compound & space group & case & functional & result \\
\hline
Mg2 Sr3 Zn9 & Immm & - & ML-DFT-r2SCAN & solar-weighted absorptance of an optically thick sample 29.5 % \\
strontium tellurate (SrTeO$_{4}$) & I4$_{1}$/amd & - & ML-r2SCAN shifted to the HSE06 gap & n$_{⊥c}$ (λ = 589 nm) 1.72 \\
Cu1 Fe3 Ga4 Y2 & P$\bar{4}$m2 & - & ML-DFT-r2SCAN & ρλ along the worst axis 31.6 ×10⁻¹⁶ Ω m² \\
As1 Co6 Ga6 Sr2 Zn1 & R3m & - & ML-DFT-r2SCAN & reflectivity at 450 nm 45.1 % \\
BaMg2WN4 & I4cm & - & ML-r2SCAN with spin–orbit coupling & spin-splitting energy ΔE (VB) 0.19 meV \\
Al1 Hf1 Zn2 & P4/mmm & - & ML-DFT-r2SCAN & binding energy per atom relative to free atoms (SOC included) 3.52 eV/atom \\
B8 C3 Sc2 Ti5 & P3m1 & - & ML-DFT-r2SCAN & absorptive part of the interband relative permittivity at 0.75 eV 30.0 \\
Hf3 O8 Pt1 & P$\bar{1}$ & at 300 K & ML-DFT-r2SCAN & κ$_{L}$ 8.0 W/m-K \\
CuNi6Sb6S4O4 & P1 & - & ML-DFT-r2SCAN & absorptive part of the interband relative permittivity at 3 eV 11.6 \\
Cr1 Mn1 O5 Ti1 & Pnma & - & ML-r2SCAN+U & μ_0M_s 0.001 T \\
Ag1 La1 Ra1 Se1 Te2 & Cmcm & - & ML-r2SCAN+rVV10 & stiffness matrix element C$_{13}$ 24 GPa \\
H$_{26}$C$_{36}$SCl$_{2}$O$_{6}$ & P2$_{1}$ & - & ML-DFT-r2SCAN & width of the widest forbidden frequency range between phonon bands 1325 cm-1 \\